These notes report only estimates from a machine-learned model of what the named methods would give, not calculations or measurements. Some random noise has been added.

The table lists the ML-r²SCAN interface segregation energy (referenced to the dopant inside the semiconductor, negative if the best interface site attracts it) for the H_i defect at the interface between Mo$_{3}$Si and Ge(110) (remark: an idealized interface) as about -0.6 eV.
The table lists the ML-r²SCAN energy of segregation (dopant at the optimal interface site minus dopant in the semiconductor) for S at a site normally held by Si at the Si(100) face beneath a layer of RhBi (remark: an idealized interface) as -1.16 eV.
We consider the S_i defect at the interface that Si(100) forms with ScGe (remark: an idealized interface), for which the ML-r²SCAN interfacial segregation energy (energy at the preferred interface site, taking the semiconductor interior as zero) is -2.5 eV.
Note that the ML-r²SCAN interfacial dopant segregation energy for an interface between NbN and Ge(110) containing Zr at an interstitial site (remark: an idealized interface) is -4.0 eV.
When a single Sn atom replacing Si at the interface between Er and Si(111) (remark: an idealized interface) is treated with ML-r²SCAN, the segregation energy per atom (most stable interface position minus a position inside the semiconductor) is -0.1 eV.
Entry for one Mg atom in place of a host Si atom placed at the a-Al$_{0.5}$Ca$_{0.5}$O$_{0.91}$N$_{0.23}$-on-Si$_{3}$Ge(001) interface (remark: an idealized interface; a learned potential made the glass): ML-r²SCAN interfacial dopant segregation energy = -2.10 eV.
Density functional theory with ML-r²SCAN puts the interface segregation energy for Zn substituting for Ge at the interface of Ge(100) with an overlayer of NiGe (MnP type) (remark: an idealized interface) at -0.9 eV.
The ML-r²SCAN value of the best-site segregation energy (interface minus semiconductor interior) for interstitial Cr at the CoSi$_{2}$ (fluorite type)/Si(110) interface (remark: an idealized interface) is -2.99 eV.
